Machine-learning estimates, not calculations

## orthorhombic Ir$_3$Si$_4$(100) deposited on cubic CaSe(100)
ML-predicted r2SCAN+rVV10 results
remark: this method failed a lab check: work of separation
W$_{sep}$: 0.79 J m⁻²

## orthorhombic TiGe$_2$(111) deposited on cubic BaSnO$_3$(100)
ML-predicted r2SCAN+rVV10 results
remark: this method failed a lab check: work of separation
W$_{sep}$: 1.32 J m⁻²